formula & space group & functional & result \\
\hline
Sr2TlIO6 & R3 & ML-r2SCAN & predicted minimum vertical gap between the valence and conduction bands 3.05 eV \\
HfF4 & C2/c & ML-r2SCAN & electron-polaron mass m_pol 5.6 m_e \\